Machine-learning estimates, not calculations

{"formula": "P21/c BaO2H2(001) on Cmc21 Rb2Se3(110)", "xc": "ML-predicted r2SCAN+rVV10", "work of separation [J/m²]": 0.66}
{"formula": "cubic MgPd(110) on t-HfO₂(101)", "xc": "ML-predicted r2SCAN+rVV10", "remark": "this method failed a lab check: work of separation", "work of separation [J/m²]": 1.22}
{"formula": "cubic LaPd₃(110) on cubic MgAu(110)", "xc": "ML-predicted r2SCAN+rVV10", "work of separation [J/m²]": 2.75}
{"formula": "R-3m Sb(0001) on I4/mcm CoSn2(100)", "xc": "ML-predicted r2SCAN+rVV10", "work of separation [J/m²]": 0.58}
{"formula": "R-3m LiPb(01-12) on F-43m TaRuSb(110)", "xc": "ML-predicted r2SCAN+rVV10", "remark": "this method failed a lab check: work of separation", "work of separation [J/m²]": 1.76}
{"formula": "rhombohedral GeTe(112̄0) on scheelite-type CaWO₄(101)", "xc": "ML-predicted r2SCAN+rVV10", "work of separation [J/m²]": 0.42}
{"formula": "ε-Ni₃N(101̄1) on face-centered cubic Au(111)", "xc": "ML-predicted r2SCAN+rVV10", "work of separation [J/m²]": 3.16}
{"formula": "orthorhombic CrB(010) on tetragonal SnO₂(101)", "xc": "ML-predicted r2SCAN+rVV10", "remark": "this method failed a lab check: work of separation", "work of separation [J/m²]": 3.21}
{"formula": "Mg(0001)/Ta₂O₅(111)", "xc": "ML-predicted r2SCAN+rVV10", "remark": "this method failed a lab check: a work of adhesion's change between two substrates", "work of separation [J/m²]": 1.08}
{"formula": "Fe2P-type Pd₂Si(101̄0) on cubic Fe(110)", "xc": "ML-predicted r2SCAN+rVV10", "work of separation [J/m²]": 3.82}
{"formula": "tetragonal NbPd₃(101) on tetragonal Ba₄As₂O(101)", "xc": "ML-predicted r2SCAN+rVV10", "remark": "this method failed a lab check: work of separation", "work of separation [J/m²]": 1.75}
{"formula": "body-centered cubic Li(111) on orthorhombic Ca₃VN₃(010)", "xc": "ML-predicted r2SCAN+rVV10", "remark": "this method failed a lab check: work of separation", "work of separation [J/m²]": 1.11}